Interstitial H in GeSiSb2As2 in Pnma was studied in an ML model of the study of a defect (r2SCAN+rVV10, against HSE06's band edges) (remark: further charges may be stable), where its defect formation energy E_f (EF at midgap, most favorable chemical potentials) equals 1.47 eV.
The (101) facet of In2Ir2Sb in Immm was studied in ML-DFT-r2SCAN, where its surface formation energy equals 0.93 J m-2.
Within ML-DFT-r2SCAN, Zn2SiN4 in Pnma is found to have a modulus of rigidity of 68 GPa.
KTaO3/K0.5Ag0.5Ta0.75Sb0.25O3 on SrTiO3(001) was studied in an ML model of a dielectric-dependent hybrid with spin–orbit coupling (remark: this method failed a lab check), where its valence band offset of KTaO3 with respect to K0.5Ag0.5Ta0.75Sb0.25O3 equals -0.28 eV.
Within ML-r2SCAN+rVV10, amorphous Al83Si17 oxynitride with 35% N (remark: a learned potential made the glass) is found to have an elastic modulus of 183 GPa.
Y8Cu4Si16Ni9Pd3 in P-4m2 was studied in ML-DFT-r2SCAN, where its modulus of rigidity equals 70 GPa.
the Al0.625Ga0.375As0.9375P0.0625/ZnS0.5Se0.25Te0.25 heterojunction, strained to InP (001) was studied in ML-HSE06 with spin–orbit coupling (remark: this method failed a lab check), where its conduction band offset of ZnS0.5Se0.25Te0.25 with respect to Al0.625Ga0.375As0.9375P0.0625 equals -0.12 eV.
a-Hf0.8Zr0.13Y0.07O0.786N0.786 was studied in ML-r2SCAN+rVV10 (remark: a learned potential made the glass), where its mass density ρm equals 9.15 g/cm³.
Within ML-r2SCAN+rVV10, amorphous Al44Ta26Te18Ti12 oxide (remark: a learned potential made the glass) is found to have a formation energy per atom of -2.78 eV per atom.
The (11-2) facet of Mg3SbP in C2/m (from the bulk band edges) was studied in ML-DFT-HSE06, where its VBM depth below vacuum equals 4.60 eV.
Within ML-DFT-r2SCAN, the (111) facet of TaRuPt2 in P4/mmm is found to have a r²SCAN adsorption energy of H of -0.82 eV.
Within ML-r2SCAN with hybrid band edges, a-Ta0.8Si0.2O2.06N0.23 on a Si substrate (remark: a learned potential made the glass; this method failed a lab check) is found to have a conduction band offset of Ta0.8Si0.2O2.06N0.23 with respect to Si of 0.58 eV.
a-Si0.54Al0.4Ca0.06O1.445N0.197 was studied in ML-r2SCAN+rVV10 (remark: a learned potential made the glass), where its mass density ρm equals 2.69 g/cm³.
Within ML-DFT-r2SCAN, Sr2PtZn in P21/m is found to have a K0 of 38.0 GPa.
The (111) facet of ZnScGaO4 in P4122 was studied in ML-DFT (LDA), where its VBM depth below vacuum equals 5.83 eV.
Within ML-DFT-r2SCAN, Ag3SiS4 in Pmn21 is found to have a modulus of rigidity of 11.4 GPa.
The (1-10) facet of Sn2GeAs4 in P-1 was studied in ML-DFT-r2SCAN, where its VBM depth below vacuum equals 5.00 eV.
Within ML-DFT-r2SCAN, the (11-22) facet of Ni3Ta2Ge in P63/mmc is found to have a work function of 4.32 eV.
P63/mmc Zr(0001) on Pm-3m DyAlO3(110), fit 2 was studied in ML-r2SCAN+rVV10 with HSE06 band edges (remark: this method failed a lab check; 4f levels left out), where its n-SBH equals 0.99 eV.
Within ML-DFT (LDA), the (103) facet of SmNi2Ge2 in I4/mmm is found to have a work function of 4.36 eV.
Within ML-DFT-HSE06, P vacancy in BaSnP2 in C2/c (remark: further charges may be stable) is found to have a trap level Et − Ev (0/−) of 1.03 eV.
Within ML-r2SCAN+rVV10, Co(0001) on a Nb2C(01−11) substrate (remark: this method failed a lab check) is found to have an interfacial cleavage energy of 3.97 J m-2.
In(101) on a Sb2O3(100) substrate was studied in ML-r2SCAN+rVV10 with HSE06 band edges, where its n-SBH equals 0.96 eV.
The (010) facet of RuSi in Pnma was studied in ML-DFT-PBEsol, where its work function equals 4.67 eV.
the Fe3Si(100) [Fm-3m]/GaN(10-10) [P63mc] interface was studied in ML-r2SCAN+rVV10 with HSE06 band edges (remark: this method failed a lab check), where its n-SBH equals 1.17 eV.
The (10-14) facet of Mo3N2 in R-3c was studied in ML-DFT-r2SCAN, where its surface formation energy equals 2.47 J m-2.
Within ML-r2SCAN+rVV10 with HSE06 band edges, TiAl(101) on a BaWO4(101) substrate is found to have an n-SBH of 1.33 eV.
CsPuInRhF7 in Cmmm was studied in ML-DFT-HSE06, where its estimated band gap Eg equals 0.90 eV.
The (101) surface of Sr2Ca2P2Se in I4/mmm was studied in ML-DFT-r2SCAN, where its surface formation energy equals 0.62 J m-2.
The (10-10) facet of Y2AlCoSi2Te2 in P-3m1 was studied in ML-DFT-r2SCAN, where its work function equals 4.21 eV.
β-Al0.5In0.5GaO3/β-AlGaO3 on β-Al1.25In0.25Ga0.5O3(001) was studied in an ML model of a dielectric-dependent hybrid with spin–orbit coupling (remark: this method failed a lab check), where its conduction band offset of β-AlGaO3 with respect to β-Al0.5In0.5GaO3 equals 1.03 eV.
K2CdP2O7 in C2/c was studied in ML-DFT-HSE06, where its ε_inf equals 2.53.